compound; method; remark; work of adhesion [J/m^2]
Nb3SeF7 bilayer; ML-r2SCAN+rVV10; this method failed a lab check; 0.27
SrThCl6 bilayer; ML-r2SCAN+rVV10; this method failed a lab check; 0.41
Na2MgSe2O6(H2O)2 bilayer; ML-r2SCAN+rVV10; this method failed a lab check; 0.36
NbFeTe2 bilayer; ML-r2SCAN+rVV10; this method failed a lab check; 0.36
ScIn2Se4 bilayer; ML-r2SCAN+rVV10; this method failed a lab check; 0.27
MgAsSe3 bilayer; ML-r2SCAN+rVV10; this method failed a lab check; 0.24
Sr2FeO2Br2 bilayer; ML-r2SCAN+rVV10; this method failed a lab check; 0.32
bilayer Pb2Ga2S5; ML-r2SCAN+rVV10; this method failed a lab check; 0.35
bilayer TaTe2; ML-r2SCAN+rVV10; this method failed a lab check; 0.41
PbBi2S4 bilayer; ML-r2SCAN+rVV10; this method failed a lab check; 0.28
TiOBr bilayer; ML-r2SCAN+rVV10; this method failed a lab check; 0.23
LaSe3 bilayer; ML-r2SCAN+rVV10; this method failed a lab check; 0.34
CuInP2Se6 bilayer; ML-r2SCAN+rVV10; this method failed a lab check; 0.28
Ta3IrSe8 bilayer; ML-r2SCAN+rVV10; this method failed a lab check; 0.34
NiS2 bilayer; ML-r2SCAN+rVV10; this method failed a lab check; 0.45
NiS2Se6 bilayer; ML-r2SCAN+rVV10; this method failed a lab check; 0.31
ZnCoTe4 bilayer; ML-r2SCAN+rVV10; this method failed a lab check; 0.57
HfTe3 bilayer; ML-r2SCAN+rVV10; this method failed a lab check; 0.38
NbFeTe4 bilayer; ML-r2SCAN+rVV10; this method failed a lab check; 0.36
Ta3SI7 bilayer; ML-r2SCAN+rVV10; this method failed a lab check; 0.26
Nb3CoSe8 bilayer; ML-r2SCAN+rVV10; this method failed a lab check; 0.35
SbS2 bilayer; ML-r2SCAN+rVV10; this method failed a lab check; 0.32
Cu2WSe4 bilayer; ML-r2SCAN+rVV10; this method failed a lab check; 0.31
Ta2PdTe6 bilayer; ML-r2SCAN+rVV10; this method failed a lab check; 0.35